These calculated values have been blurred a little, so none is exact

silicon, pair made of an interstitial O atom and an interstitial H atom by approximate DFT-HSE06 => (+1/-1) defect level above the top of the valence band 1.02 eV
ZnTe [F-43m], Sn migration by the vacancy mechanism, zinc-blende, on Zn's site, paired with a vacancy of Zn, charge 0 by approximate DFT-r2SCAN => E$_{mig}$ for 3D diffusion 1.73 eV
rhombohedral perovskite lanthanum aluminate, pair made of N at the O position and F at the O position by approximate DFT-HSE06 (remark: the host may rearrange around F_O–N_O(+3); the host may rearrange around F_O–N_O(+2)) => (+3/+2) defect level above the top of the valence band 0.53 eV
monoclinic gallium oxide, pair made of Li at the Ga position and In at the Ga position by approximate DFT-HSE06 => E$_{b}$ (energy released on pairing) for (In$_{\mathrm{Ga}}$–Li$_{\mathrm{Ga}}$)$^{-1}$ formed from In$_{\mathrm{Ga}}^{0}$ + Li$_{\mathrm{Ga}}^{-1}$ -0.19 eV
hexagonal lanthanum oxide [No. 164], pair made of an interstitial H atom and Y at the La position by approximate DFT-HSE06 => E$_{b}$ (energy released on pairing) for Fermi level at the host's own trapped hole's level 0.03 eV
HfZrO4 [Pc], Si on Hf's site next to Si on Hf's site, an ordered alloy by approximate DFT-HSE06 => E$_{b}$ (energy released on pairing) for (Si$_{\mathrm{Hf}}$–Si$_{\mathrm{Hf}}$)$^{+1}$ formed from Si$_{\mathrm{Hf}}^{0}$ + Si$_{\mathrm{Hf}}^{+1}$ 1.25 eV
gallium nitride, pair made of a N-site vacancy and In at the Ga position by approximate DFT-HSE06 => E$_{b}$ (energy released on pairing) for Fermi energy at the valence band edge 0.33 eV
polar orthorhombic hafnium oxide [No. 29], pair made of Y at the Hf position and Sc at the Hf position by approximate DFT-HSE06 (remark: the host may rearrange around Sc_Hf–Y_Hf(+1); a lower state of Sc_Hf–Y_Hf(+1) may be missing; the host may rearrange around Sc_Hf(+1); the host may rearrange around Y_Hf(+1)) => E$_{b}$ (energy released on pairing) for Fermi level at the host's own trapped hole's level 0.48 eV
gallium arsenide, pair made of Si at the As position and Mg at the Ga position by approximate DFT-HSE06 => E$_{b}$ (energy released on pairing) for neutral pair from neutral constituents 0.23 eV
4H-silicon carbide [No. 186], pair made of Sc at the Si position and Mg at the Si position by approximate DFT-HSE06 => (-2/-3) defect level above the top of the valence band 1.72 eV
β-Si3N4 [P63/m], Ge on Si's site next to interstitial H by approximate DFT-HSE06 (remark: some electrons of Ge_Si–H_i(-3) may be the host's own) => E$_{b}$ (energy released on pairing) for Fermi energy at the conduction band edge -0.79 eV
ZrSiO4 [I41/amd], Y on Zr's site next to Y on Zr's site by approximate DFT-HSE06 => (0/-1) defect level above the top of the valence band 0.01 eV
zinc blende GeSi, pair made of P at the Si position and P at the Si position, chemically ordered alloy by approximate DFT-HSE06 (remark: P_Si–P_Si(+2) can rearrange into a lower defect; P_Si–P_Si can rearrange into a lower defect; P_Si(+1) can rearrange into a lower defect) => E$_{b}$ (energy released on pairing) for Fermi energy at mid-gap -0.5 eV
aluminum nitride, pair made of a N-site vacancy and Mg at the Al position by approximate DFT-HSE06 => E$_{b}$ (energy released on pairing) for Fermi energy at the valence band edge 1.42 eV
rutile GeO2 [P42/mnm], Si on Ge's site next to a vacancy of Ge by approximate DFT-HSE06 (remark: Si_Ge–v_Ge(-4) may not be converged; Si_Ge–v_Ge can rearrange into a lower defect) => (-3/-4) defect level above the top of the valence band 2.31 eV
anatase titanium dioxide [No. 141], F interstitial migration, singly negative by approximate DFT-r2SCAN => E$_{mig}$ for 3D diffusion 0.11 eV
monoclinic zirconia [No. 14], pair made of an interstitial F atom and Al at the Zr position by approximate DFT-HSE06 (remark: Al_Zr–F_i(0) can rearrange into a lower defect; Al_Zr–F_i can rearrange into a lower defect) => (0/-2) defect level below the bottom of the conduction band 3.14 eV
antiferrodistortive strontium titanate, pair made of a Sr-site vacancy and F at the O position by approximate DFT-HSE06 (remark: sensitive to the host's soft mode; the perfect host can distort, which the reference lacks; the host may rearrange around F_O–v_Sr(+2); a lower state of F_O–v_Sr(+2) may be missing) => (+2/-1) defect level above the top of the valence band 0.36 eV
diamond-cubic Ge [Fd-3m], B on Ge's site next to P on Ge's site by approximate DFT-HSE06 => E$_{b}$ (energy released on pairing) for (B$_{\mathrm{Ge}}$–P$_{\mathrm{Ge}}$)$^{0}$ formed from B$_{\mathrm{Ge}}^{-1}$ + P$_{\mathrm{Ge}}^{+1}$ 0.13 eV
θ-Al2O3 [C2/m], F on O's site next to a vacancy of Al by approximate DFT-HSE06 => (-1/-2) defect level below the bottom of the conduction band 5.29 eV
wurtzite beryllium oxide [No. 186], diffusion of Be-site Ti via Be vacancies, net charge 0 by approximate DFT-r2SCAN => energy barrier for migration within the (0 0 1) plane 2.3 eV
zinc blende boron nitride [No. 216], Sn interstitial migration, doubly positive by approximate DFT-r2SCAN => E$_{mig}$ for 3D diffusion 6.7 eV
aluminum arsenide, diffusion of Al-site Ca via Al vacancies, net charge -4 by approximate DFT-r2SCAN (remark: The guest and the vacancy have formal charges of one sign, so they may repel, and be kept together only by the definition; In r2SCAN a form with the empty site further from the guest, or the host further rearranged, lies up to 0.1 eV below the lowest compact form; The r2SCAN search in 216 sites also met a path whose top is at only about 1.5 eV) => E$_{mig}$ for 3D diffusion 1.71 eV
CuAu-I ordered As$_{2}$GaIn [No. 115], In-site vacancy, chemically ordered alloy by approximate DFT-HSE06 (remark: v_In can rearrange into a lower defect) => (0/-1) defect level above the top of the valence band -0.48 eV
zinc selenide, diffusion of Zn-site Ca via Zn vacancies, doubly negative by approximate DFT-HSE06 (remark: The r2SCAN search in 128 sites also met a path whose top is at only about 1.3 eV) => E$_{mig}$ for 3D diffusion 1.34 eV
alpha-quartz silica, pair made of a Si-site vacancy and F at the O position by approximate DFT-HSE06 => E$_{b}$ (energy released on pairing) for Fermi energy at the valence band edge 2.81 eV
bixbyite indium oxide [No. 206], pair made of an interstitial H atom and F at the O position by approximate DFT-HSE06 => E$_{b}$ (energy released on pairing) for (F$_{\mathrm{O}}$–H$_{\mathrm{i}}$)$^{+2}$ formed from F$_{\mathrm{O}}^{+1}$ + H$_{\mathrm{i}}^{+1}$ -0.58 eV
2H-molybdenum disulfide [No. 194], pair made of Se at the S position and Nb at the Mo position by approximate DFT-HSE06 => E$_{b}$ (energy released on pairing) for neutral pair from neutral constituents -0.26 eV
sinoite (disilicon dinitride oxide), pair made of Al at the Si position and Al at the Si position by approximate DFT-HSE06 => E$_{b}$ (energy released on pairing) for neutral pair from neutral constituents 0.04 eV
MgO [Fm-3m], K migration by the interstitial mechanism, rock-salt, charge +1 by approximate DFT-r2SCAN (remark: The lowest form's or the saddle's largest moves, in the smaller cell and then in HSE06, add up to over 0.8 Å, so HSE06's value is less sure) => E$_{mig}$ for 3D diffusion 1.19 eV
cuprite cuprous oxide [No. 224], Ca interstitial migration, doubly positive by approximate DFT-r2SCAN => E$_{mig}$ for 3D diffusion 0.07 eV
orthorhombic yttrium fluoride [No. 62], Ta interstitial migration, doubly positive, unpaired electrons: 1 by approximate DFT-r2SCAN => [0 1 0] migration barrier 1.5 eV